# Predictions of a model fitted to DFT for real and hypothetical materials

Calculations on GaCdCl4 (P-1, no. 2) with ML-r2SCAN+rVV10 yield a density of states effective mass of holes of 6 mₑ.